According to ML-r2SCAN meta-GGA, Pt4B3C4 (space group P-1) has a volume-specific absorption cross-section σ_abs/V of a small sphere in H₂O (400–700 nm) of 16.0 μm²/μm³.

According to ML-r2SCAN meta-GGA, silver lanthanum sulfide (AgLa4S6) (space group Cmcm) has a volume-specific absorption cross-section σ_abs/V of a small sphere in H₂O (400–700 nm) of 2.93 μm²/μm³.

At the ML-r2SCAN meta-GGA level, intermetallic HfTiGaPt (space group F-43m) shows a volume-specific absorption cross-section σ_abs/V of a small sphere in H₂O (400–700 nm) of 12.6 μm²/μm³.

According to ML-r2SCAN meta-GGA, intermetallic MgIn2Al8 (space group C2/m) has a volume-specific absorption cross-section σ_abs/V of a small sphere in H₂O (400–700 nm) of 3.07 μm²/μm³.

According to ML-r2SCAN meta-GGA, Nb2Ni2Pt22W5 (space group C2/m) has a volume-specific absorption cross-section σ_abs/V of a small sphere in H₂O (400–700 nm) of 8.61 μm²/μm³.

At the ML-r2SCAN meta-GGA level, Y2IrSiC (space group P4/mmm) shows a volume-specific absorption cross-section σ_abs/V of a small sphere in H₂O (400–700 nm) of 17.8 μm²/μm³.

According to ML-r2SCAN meta-GGA, Ti4CuC2S (space group P-6m2) has a volume-specific absorption cross-section σ_abs/V of a small sphere in H₂O (400–700 nm) of 14.3 μm²/μm³.

At the ML-r2SCAN meta-GGA level, Ti4GeBiO2 (space group P-6m2) shows a volume-specific absorption cross-section σ_abs/V of a small sphere in H₂O (400–700 nm) of 16.5 μm²/μm³.